Neural-network predictions for real and hypothetical materials (not calculations).

We ran ML-HSE06 on a learned potential's paths on Se interstitial migration in Se2Si (R3m) (path: the easiest) and found that its diffusion barrier is 0.5 eV.
We ran ML-DFT-r2SCAN on Cs3LiAg4Cl8 (R-3m) and found that its mh* is 2.6 m₀.
When GeS4Sn3 (Pm) is calculated with ML-DFT-HSE06, the ion-clamped dielectric constant is 12.
When the junction between AlGaSb (Al fraction 0.6875) and GaAsSb (Sb fraction 0.9375), (001) orientation, at the in-plane lattice constant of GaAs0.0625Sb0.9375 is calculated with ML-HSE06 + SOC (remark: this method failed a lab check), the VBO (Al0.6875Ga0.3125Sb − GaAs0.0625Sb0.9375) is -0.3 eV.
When the calcium rhodium germanide Ca2RhGe (Amm2) is calculated with ML-DFT-r2SCAN, the predicted band gap is 0.0 eV.
When tetragonal Nb3B2(100)/cubic Li2Se(111) is calculated with ML-r²SCAN+rVV10 (remark: this method failed a lab check), the W_sep is 1.2 J/m^2.
When the junction between Y0.5Bi0.5ScO3 and LaScO3, (001) orientation, at the in-plane lattice constant of Y0.5Bi0.5ScO3 is calculated with an ML model of a dielectric-dependent hybrid + SOC (remark: this method failed a lab check), the CBO (LaScO3 − Y0.5Bi0.5ScO3) is 1.1 eV.
When Ba3Ge3O12Y2 (Ia-3d) is calculated with ML-DFT-r2SCAN, the conduction-band effective mass is 0.4 m₀.
We ran ML-DFT-r2SCAN on Sr4Zn3F14 (P-62m) and found that its formation enthalpy is -3.5 eV per atom.
We ran ML-r²SCAN+rVV10 on the (001) surface of SrMnSbF (P4/nmm) (from the bulk band edges) and found that its IP is 3.8 eV.
When the Sm–BeTe(001) interface is calculated with ML-DFT-r2SCAN, the interfacial energy is -1.7 J/m^2.
We ran ML-DFT-HSE06 on Al2CuO6Th (Pmc2_1) and found that its ion-clamped dielectric constant is 4.1.
When a (1 0 1) slab of strontium tin arsenide SrSn4As3 (P4/mmm) is calculated with ML-DFT-r2SCAN, the surface formation energy is 0.4 J/m^2.
When Ca2MgO15Si3Sn3 (C2/c) is calculated with ML-DFT-r2SCAN, the predicted band gap is 4.1 eV.
When a dilute Cu solute in Mo (Im-3m) is calculated with ML-DFT-r2SCAN, the solution energy relative to the elemental solute is 1.1 eV.
We ran an ML model of the study of adsorption in HSE06 (starting from r²SCAN's structures) on GaSbTe (11-23) (R-3m) and found that its HSE06 adsorption energy of S is 0.0 eV.
When the F_Te defect in tungsten telluride WTe2 (P6_3/mmc) is calculated with ML-DD-RSH-CAM (remark: further charges may be stable), the E(+/0) - E_VBM is 0.6 eV.
We ran ML-HSE06 + SOC on the junction between ZnSeTe (Te fraction 0.5) and CdSTe (Te fraction 0.0625), (110) orientation, at the in-plane lattice constant of Ge (remark: this method failed a lab check) and found that its CBO (CdS0.9375Te0.0625 − ZnSe0.5Te0.5) is -1.0 eV.
When the As_i defect in As4Ca3Ge2 (I2_13) (at the chemical potential limit most favorable to the defect) is calculated with ML-r²SCAN with HSE06 band edges (remark: further charges may be stable), the ΔHf (EF = E_VBM + Eg/2) is 1.7 eV.
We ran ML-r²SCAN+rVV10 on the lead tin sulfide PbSn3S4 (Pm) and found that its conduction-band effective mass is 0.3 m₀.
We ran ML-DFT-r2SCAN on amorphous AgGeTeS (atomic ratio Ag:Ge:Te:S = 5:23:50:22) (remark: a learned potential made the glass) and found that its zero-frequency dielectric constant is 22.
When the Ta5Si3–c-BN(001) interface is calculated with ML-r²SCAN with HSE06 band edges (remark: this method failed a lab check), the n-type SBH is 3.1 eV.
When a-Ga0.6Y0.4O1.29N0.14 on a Ga2AsSb substrate is calculated with ML-r²SCAN with hybrid band edges (remark: a learned potential made the glass; this method failed a lab check), the CBO (Ga0.6Y0.4O1.29N0.14 − Ga2AsSb) is 1.3 eV.
When the W_Sb defect in strontium gold antimonide Sr3Au3Sb4 (I-43d) is calculated with ML-DFT-HSE06 (remark: further charges may be stable), the E(+/0) - E_VBM is 0.3 eV.
When amorphous Al67Si33 oxynitride with 8% N is calculated with ML-DFT-r2SCAN (remark: a learned potential made the glass), the zero-frequency dielectric constant is 7.3.
We ran ML-r²SCAN+rVV10 on the Va_Ru^{×} defect in BaRu5Te5W2 (P-6m2) (Ru-rich conditions) and found that its defect formation enthalpy ΔHf is 0.6 eV.
We ran ML-DFT-r2SCAN on Au4Ca3InPt4Sn3Sr2 (P-4m2) and found that its formation enthalpy is -0.8 eV per atom.
When tetragonal FePd(001)/orthorhombic Si2N2O(100) is calculated with ML-r²SCAN+rVV10 (remark: this method failed a lab check), the W_sep is 3.2 J/m^2.
When P63/mmc Ti2GaC(0001) on P6/mmm TiB2(10-12) is calculated with ML-r²SCAN+rVV10 (remark: this method failed a lab check), the W_sep is 4.8 J/m^2.
We ran an ML model of a learned potential on amorphous Al38As32La30 oxide and found that its ρ_mass is 4.4 g/cc.
When B2K3O6Sm (Pnma) is calculated with ML-DFT-r2SCAN, the conduction-band effective mass is 0.6 m₀.
We ran ML-r²SCAN+rVV10 with HSE06 band edges on an orthorhombic TiGe2(111) contact on rhombohedral AlF3(0001) (remark: this method failed a lab check) and found that its n-type SBH is 3.3 eV.